Estimated by a model fitted to DFT

Q: What does ML-predicted HSE06 give for the Li_i-W_Zr complex in m-zirconia?
A: The binding energy for EF at midgap (> 0 is attractive) is -0.1 eV.